Machine-learning estimates:

ML-r2SCAN, quasi-harmonic to first order run on intermetallic HfTiNb (No. 69) finished: mean linear thermal expansion at 300 K by r2SCAN = 7.4 10⁻⁶/K
ML-r2SCAN, quasi-harmonic to first order run on TiB2 (P6/mmm) finished: mean linear thermal expansion at 300 K by r2SCAN = 5.1 10⁻⁶/K
ML-r2SCAN run on intermetallic Mg12Cu4AgAu17 (No. 82) finished: mean linear thermal expansion at 300 K = 17.5 ppm/K
ML-r2SCAN+rVV10 run on ordered AlSb0.5P0.5 (No. 115) finished: mean linear thermal expansion at 300 K = 4.1 ppm/K
ML-r2SCAN, quasi-harmonic to first order run on intermetallic Hf2Rh5GaK (No. 225) finished: mean linear thermal expansion at 300 K by r2SCAN = 10.4 10⁻⁶/K
ML-r2SCAN+rVV10 run on magnesium cadmium tin arsenide MgCdSn2As4 (No. 1) finished: mean linear thermal expansion at 300 K = 4.9 ppm/K
ML-r2SCAN, quasi-harmonic to first order run on intermetallic Sr2Ag (No. 123) finished: mean linear thermal expansion at 300 K by r2SCAN = 19.3 10⁻⁶/K
ML-r2SCAN run on B1 BeO finished: mean linear thermal expansion at 300 K = 8.0 ppm/K
ML-r2SCAN run on Nb4SnGeC2 (No. 65) finished: mean linear thermal expansion at 300 K = 7.3 ppm/K
ML-r2SCAN run on manganese aluminum chromium germanide Mn2Al9Cr6Ge3 (No. 164) finished: mean linear thermal expansion at 300 K = 14.9 ppm/K
ML-r2SCAN+rVV10, quasi-harmonic to first order run on barium lanthanum ruthenium oxide Ba2LaRuO6 (No. 12) finished: mean linear thermal expansion at 300 K by r2SCAN = 6.5 10⁻⁶/K
ML-r2SCAN, quasi-harmonic to first order run on copper nickel germanide Cu2NiGe (No. 139) finished: mean linear thermal expansion at 300 K by r2SCAN = 17.5 10⁻⁶/K
ML-r2SCAN run on chromium antimonide CrSb (No. 198) finished: mean linear thermal expansion at 300 K = 18.9 ppm/K
ML-r2SCAN, quasi-harmonic to first order run on intermetallic Nb4FeV (No. 97) finished: mean linear thermal expansion at 300 K by r2SCAN = 6.7 10⁻⁶/K
ML-r2SCAN run on intermetallic Sc4Al3Sn (No. 25) finished: mean linear thermal expansion at 300 K = 11.4 ppm/K
ML-r2SCAN, quasi-harmonic to first order run on intermetallic Au3Al (No. 225) finished: mean linear thermal expansion at 300 K by r2SCAN = 21.5 10⁻⁶/K
ML-r2SCAN, quasi-harmonic to first order run on tantalum titanium rhodium carbide Ta4Ti8Rh6C3 (No. 8) finished: mean linear thermal expansion at 300 K by r2SCAN = 6.8 10⁻⁶/K
ML-r2SCAN, quasi-harmonic to first order run on quaternary Heusler TiFeCoAl finished: mean linear thermal expansion at 300 K by r2SCAN = 6.9 10⁻⁶/K
ML-r2SCAN run on HfV6Rh (C2/m) finished: mean linear thermal expansion at 300 K = 7.3 ppm/K
ML-r2SCAN, quasi-harmonic to first order run on V7GaSnSbAs (No. 51) finished: mean linear thermal expansion at 300 K by r2SCAN = 10.3 10⁻⁶/K
ML-r2SCAN+rVV10 run on CdBi14Se22 (P-3) finished: mean linear thermal expansion at 300 K = 13.7 ppm/K
ML-r2SCAN, quasi-harmonic to first order run on Cd4Hg2As4S2O21 (No. 7) finished: mean linear thermal expansion at 300 K by r2SCAN = 8.0 10⁻⁶/K
ML-r2SCAN run on Cu3As2O8 (No. 15) finished: mean linear thermal expansion at 300 K = 8.5 ppm/K
ML-r2SCAN+rVV10, quasi-harmonic to first order run on copper bismuth aluminum telluride Cu2BiAlTe4 (No. 123) finished: mean linear thermal expansion at 300 K by r2SCAN = 13.7 10⁻⁶/K